ML estimates for known or invented materials (not simulated directly):

With ML-HSE, we obtain for an aluminum vacancy (V_Al) in Lu₄Al₂O₉ (P2₁/c, monoclinic) (remark: further charges may be stable) a transition level above valence band (+1/0) of 1.7 eV.

With ML-r²SCAN, we obtain for CaCo₃B₂ (P6₄22, hexagonal) a predicted band gap of 0.0 eV.

Calculations on Tl₂MoSe₄ (P31m, trigonal) with ML-GW (G0W0 from r2SCAN) yield a predicted band gap of 1.5 eV.

With ML-r2SCAN+rVV10 with HSE06 band edges, we obtain for Ag on Dy's site in DyAgTe2 (P-421m) (in the growth that favours it most) (remark: further charges may be stable) a formation energy with Fermi level in mid gap of 0.1 eV.